formula, symmetry, method, estimated band gap Eg [eV]
In2SrAsP, P6_3mc, ML-G0W0 with spin-orbit coupling, 0.75
Ti4InSbN2, P-6m2, ML-HSE06, 0.00
CuNiO2, P63/mmc, ML-HSE06, 0.00
ScAs3Se6, P2/m, ML-HSE06, 1.02
ZnCdSi2As4, I-4, ML-HSE06, 1.70
C15H12N2OS, P-1, ML-HSE06, 3.35
AgCoKBr5NCl, P2_1/m, ML-HSE06, 1.70
ordered Hg0.375Zn0.625Se, Pm, ML-HSE06, 1.24